ML-r²SCAN gives Ni2Mg2B [C2/m] a bulk modulus B$_0$ of 106 GPa.

ML-r²SCAN predicts that hexagonal PuB$_2$ [No. 191] has a bulk modulus B$_0$ of 160 GPa.

ML-r²SCAN predicts that trigonal Ca$_3$Zn$_5$Sn [No. 164] has a bulk modulus B$_0$ of 49.9 GPa.

ML-r²SCAN predicts that tetragonal Y$_4$BiS$_3$ [No. 139] has a bulk modulus B$_0$ of 83 GPa.